To the reader: each result here is what a machine-learned model estimates the named functional would give, not a calculation or measurement. Some random noise has been added.

Going by ML-estimated HSE06, the pair binding strength (energy by which the neutral pair lies below its separate neutral constituents) for the nearest-neighbour configuration of one B atom in place of a host Hf atom and Co occupying one Zr site in HfZrO4 should be 0.6 eV.
The short answer is that the ML-estimated HSE06 binding energy (cost of moving the two defects far apart, all species neutral) for the nearest-neighbour configuration of the Mg_Zn substitutional defect and the In_Zn substitutional defect in ZnTe (F-43m) is 0.8 eV.
ML-estimated r2SCAN+rVV10 puts the work of separation (relaxed, with the impurity staying on whichever surface gives the lower energy) for W(110) bonded to delafossite-type PtCoO2(11-20) with B impurities at 6.9e14 cm⁻² in between (remark: this method has passed no lab check, and failed one on pairs that react) at about 3.8 J/m².
For Te on a host lattice site at the boundary between Si(110) and a film of NiSi2 (remark: an idealized interface), the segregation energy (dopant energy at the best interface site minus that inside the semiconductor) expected from ML-estimated r2SCAN is -1.5 eV.
Here the neutral binding energy (referenced to the two isolated neutral defects, positive if pairing is favoured) for N at an interstitial site with one Li atom in an interstitial position as its nearest neighbour in diamond is given by ML-estimated HSE06 as about 4.6 eV.
For a vacancy with three P and one Ga on neighbouring lattice sites in silicon, the total binding energy (energy released on assembling the neutral cluster from isolated neutral defects) at the ML-estimated HSE06 level of theory is 6.81 eV.
For one Mo atom in an interstitial position at the Si(110) face beneath a layer of V3Sn (remark: an idealized interface), the segregation energy (negative when the best interface site is more stable than a site inside the semiconductor) at the ML-estimated r2SCAN level of theory is -2.4 eV.
ML-estimated HSE06 | Br on the Si sublattice as a nearest neighbour of the Ru_Ge substitutional defect in SiGe, ordered as zinc blende (the real alloy is random) (remark: all defects neutral) | pair binding energy | about 1.92 eV
Based on ML-estimated HSE06, the defect binding energy (pair and separate parts all uncharged, positive means bound) for Se on the O sublattice paired with a single Re atom replacing In at nearest-neighbour distance in bixbyite In2O3 is estimated at 0.37 eV.
In this work, the defect-pair binding energy for SiGe containing H occupying one Ge site and the Ru_Ge substitutional defect as nearest neighbours (remark: all defects neutral) at the ML-estimated HSE06 level is about 0.55 eV.
The ML-estimated r2SCAN+rVV10 prediction for the work of separation after relaxation of the K(110)/Hf-ended aluminium diboride-type HfB2(0001) boundary decorated with Cr at an areal density of 5.4 nm^-2 (remark: this method has passed no lab check, and failed one on pairs that react) is 0.83 J/m².
Going by ML-estimated r2SCAN, the work of separation for Pt(001) on HfO2(-111) (baddeleyite structure) with an amount of S equivalent to 0.94 ML trapped beneath the film (remark: not checked against measurements) should be 0.1 J/m².
Density functional theory with ML-estimated HSE06 puts the attachment energy (one extra neutral interstitial joining a neutral cluster, positive if bound) for the complex formed when one Pd atom in an interstitial position joins the vacancy-centred Mg3V cluster in germanium at about 1.5 eV.
Based on ML-estimated r2SCAN, the relaxed interfacial work of separation for Cr(110) deposited over 0.17 ML of C on TiB(101) (FeB structure) (remark: not checked against measurements) is estimated at 4.1 J/m2.
At the ML-estimated HSE06 level, the incremental interstitial binding energy for silicon containing the vanadium interstitial attached to a complex of one vacancy and two Sn on adjoining lattice sites (remark: all defects neutral) is 2.09 eV.
Result for a single vanadium interstitial taken up by a single S vacancy in bulk 2H-WS2, ML-estimated HSE06 level, pair stabilization energy (energy saved by combining two neutral defects into a neutral complex): 1.8 eV.
System: one C atom in an interstitial position at the interface of Tl (hcp) on Ge(111) (remark: an idealized interface); functional: ML-estimated r2SCAN; bulk-to-interface transfer energy (dopant energy at the best interface site minus that in the semiconductor): -1.2 eV.
